Estimates, from a fitted model

# ML-estimated static dielectric constant; ML-estimated bandgap [eV]
GdHoO3 is 22, 5.8
AgCdF3 is 12, 4.2
Cmce fluorine is 2.7, 6.2
Al0.73B0.27N is 10, 6.0
Cu2PCl is 12, 1.9
Ho2H6Se3O12 is 8, 5.1
ScFe5PtO10 is 19, 1.6
Pnma PrNdO3 is 26, 4.7
Nd2ScTaO7 is 26, 4.3
Na3Nd2B4RuO12 is 10, 2.4
Fd-3m Y2FeS4 is 12, 1.7
TeS2O9 is 7.3, 3.8
LaInS3 is 22, 1.6
Fe2Cr0.75As0.25O4 is 15, 1.7
CaGeSnO5 is 15, 4.4
CuIn2P2H6O12 is 6.9, 3.4
TmGaO3 is 13, 4.9
NdHO2 is 17, 5.1
HfNbInO6 is 25, 4.0
BiV2O4 is 23, 0.79
Amm2 CsTaO3 is 180, 3.7
Ba5Re2Sb2O15 is 22, 1.3
Gd4Lu3TaO13 is 21, 4.8
NdTiVO6 is 22, 2.8
Ir0.025Ti0.225Zr0.25Hf0.25Sn0.25O2 is 28, 3.3
SrLiSi3N3O3 is 10, 5.6
cesium tetrabromogallate is 5.5, 4.7
NaLiP2O6 is 6.2, 7.7
CsTlF2 is 16, 4.8
Ba0.87Ca0.13ZrO3 is 53, 4.9
Y2MnTbO6 is 17, 1.8
P-1 Hf7SnO16 is 18, 5.4